Surrogate-model predictions

Task: estimate the surrogate HSE06 result for the F_i defect directly beside interstitial Li in monoclinic HfO2.
Answer: association energy for F_i(-1) + Li_i(+1) → F_i–Li_i(0) 0.67 eV